Estimates, from a fitted model

# ML-estimated mean atomic volume [Å³]; ML-estimated formation enthalpy [eV/atom]
LaU9Co2 = 21.1, -0.07
Ti3ULi4O11 = 10.79, -3.0
Ba2.95Sn0.05ThSe7 = 31.0, -1.8
UB5Pd = 10.29, -0.51
Pu2CaTe5O16 = 14.46, -2.0
Mn6UAs4 = 16.24, -0.48
PaC4H7N2Cl6 = 16.30, -0.67
Au17Th2 = 18.49, -0.31